Machine-learning estimates, not calculations

- P6̄m2 NbN(101̄1) covered by I4/mmm TiAl₃(101): ML-predicted r2SCAN+rVV10 work of separation 3.2 J/m²
- P2/c ScTaO₄(111̄) covered by Pbcn W₂C(111): ML-predicted r2SCAN+rVV10 (remark: this method failed a lab check: work of separation) work of separation 2.5 J/m²
- C2/m As₂Te₃(001) covered by P3̄m1 HfS₂(0001): ML-predicted r2SCAN+rVV10 work of separation 0.3 J/m²
- P6₂22 NbSi₂(101̄1) covered by P6₃/mmc Ru(0001): ML-predicted r2SCAN+rVV10 work of separation 4.6 J/m²
- Fm-3m Au(111) on Cmcm HfTe5(010): ML-predicted r2SCAN+rVV10 work of separation 0.7 J/m²
- P6₃/mmc Ti₂GaN(0001) covered by I4/mcm V₅Si₃(101): ML-predicted r2SCAN+rVV10 work of separation 4.6 J/m²
- R3̄m RbHoO₂(101̄4) covered by R3̄m GaGeTe(0001): ML-predicted r2SCAN+rVV10 work of separation 0.3 J/m²
- P6/mmm NbB₂(0001) covered by Fm3̄m Al(110): ML-predicted r2SCAN+rVV10 work of separation 4 J/m²
- I4/mmm Gd2BiO2(001) on Pnma CoB(210): ML-predicted r2SCAN+rVV10 work of separation 3 J/m²
- Fm-3m Rh2P(110) on Fm-3m NaF(100): ML-predicted r2SCAN+rVV10 (remark: this method failed a lab check: work of separation) work of separation 0.3 J/m²
- Ag(001) on LiTaO3(11−20) (lithium niobate structure): ML-predicted r2SCAN+rVV10 (remark: this method failed a lab check: a work of adhesion's change between two substrates) work of separation 0.8 J/m²
- P6/mmm TaB2(10-12) on Pm-3m NbRh3(100): ML-predicted r2SCAN+rVV10 work of separation 4.7 J/m²